Estimates from a network trained on simulations for materials that may not exist (not simulated directly).

amorphous As95Ti5 oxynitride with 12% N by an ML model of a learned potential → ρ 3.8 g/cc
melt-quenched amorphous Ga40S60 by an ML model of a learned potential → ρ 3.3 g/cc
melt-quenched amorphous Si0.88Sr0.06Ti0.06O1.559N0.254 by an ML model of a learned potential → ρ 2.5 g/cc
amorphous Sb9Ge16Se75 by an ML model of a learned potential → ρ 4.3 g/cc